Surrogate-model predictions

Within ML-HSE06, a nearest-neighbor B_Hf–C_Hf pair in m-HfO2 is found to have a binding energy Eb (energy released on pairing) for B_Hf (q = -1) + C_Hf (q = -2) ⇌ (B_Hf-C_Hf) (q = -3) of 0.83 eV. Within ML-predicted HSE06, a nearest-neighbor As_Si–Te_Si pair in 4H-SiC is found to have a binding energy Eb (energy released on pairing) for As_Si (q = +1) + Te_Si (q = +1) ⇌ (As_Si-Te_Si) (q = +2) of -0.38 eV.